Surrogate-model predictions

When a Ca-for-Al substitution neighboring a Hf-for-Al substitution in alpha-Al₂O₃ in R3̄c is calculated with ML-HSE06 hybrid DFT, the Eb (Ca_Al¹⁺ + Hf_Al¹⁺ → (Ca_Al–Hf_Al)²⁺, energy released on pairing) is 0.07 eV.

When Moᵢ migration in cubic ZnS in F4̄3m (zinc-blende, net charge 0) is calculated with ML-HSE06 hybrid DFT, the migration barrier is 1.06 eV.

When a N-for-As substitution neighboring a Nb-for-Al substitution in AlAs is calculated with estimated HSE06 hybrid DFT, the Eb (N_As⁰ + Nb_Al¹⁺ → (N_As–Nb_Al)¹⁺, energy released on pairing) is 0.35 eV.

When a C-for-O substitution neighboring a vanadium interstitial in cubic Y₂O₃ in Ia3̄ is calculated with surrogate HSE06 hybrid DFT (remark: shallow levels aren't counted), the double donor level (2+/1+) above Ev is 2.54 eV.

When a Be-for-In substitution neighboring a N-for-O substitution in cubic In₂O₃ is calculated with ML-HSE06 hybrid DFT, the Eb (Fermi energy at mid-gap, energy released on pairing) is 2.8 eV.

When Biᵢ migration in rhombohedral LaAlO₃ in R3̄c (rhombohedral, singly positive) is calculated with ML-estimated HSE06 hybrid DFT, the migration barrier is 1.12 eV.

When interstitial Ga next to interstitial K in wurtzite GaN in P63mc is calculated with estimated HSE06 hybrid DFT, the Eb (Gaᵢ³⁺ + Kᵢ¹⁺ → (Gaᵢ–Kᵢ)⁴⁺, energy released on pairing) is -1.03 eV.

We ran estimated HSE06 hybrid DFT on an Al-for-Si substitution neighboring a Ga-for-O substitution in tetragonal HfSiO₄ in I4₁/amd (remark: shallow levels aren't counted) and found that its double acceptor level (1-/2-) below Ec is 2.85 eV.

We ran surrogate HSE06 hybrid DFT on interstitial Cr next to interstitial Cu in diamond cubic Si in Fd-3m (remark: shallow levels aren't counted) and found that its double donor level (2+/1+) below Ec is 0.79 eV.

When a Ga-for-Si substitution neighboring a Be interstitial in 4H-SiC in P6₃mc is calculated with ML-HSE06 hybrid DFT, the Eb (Ga_Si¹⁻ + Beᵢ²⁺ → (Ga_Si–Beᵢ)¹⁺, energy released on pairing) is 1.56 eV.

We ran estimated HSE06 hybrid DFT on C on Si's site next to Sn on Si's site in beta-Si3N4 in P63/m (remark: shallow levels aren't counted) and found that its transition level (2-/4-) above Ev is 4.82 eV.

We ran ML-HSE06 hybrid DFT on Mo on Hf's site next to Se on O's site in monoclinic HfO2 in P21/c and found that its Eb (neutral defects, energy released on pairing) is 0.6 eV.

We ran ML-HSE06 hybrid DFT on a substitutional Sb atom neighboring a Li interstitial in Ge and found that its Eb (Sb_Ge¹⁺ + Liᵢ¹⁺ + 2 e⁻ → (Sb_Ge–Liᵢ)⁰, energy released on pairing) is -0.08 eV.

We ran ML-estimated HSE06 hybrid DFT on an Au-for-Ge substitution neighboring a F interstitial in zincblende SiGe (an ordered alloy) (remark: shallow levels aren't counted) and found that its double acceptor level (1-/2-) below Ec is 0.31 eV.

We ran ML-predicted HSE06 hybrid DFT on a N-for-O substitution neighboring a Ti-for-Ga substitution in monoclinic InGaZnO₄ in P2/m (an ordered alloy) and found that its Eb (N_O¹⁻ + Ti_Ga¹⁺ → (N_O–Ti_Ga)⁰, energy released on pairing) is 0.63 eV.

When an As-for-N substitution neighboring an Y-for-B substitution in hexagonal BN is calculated with surrogate HSE06 hybrid DFT (remark: shallow levels aren't counted), the triple donor level (3+/2+) above Ev is 0.34 eV.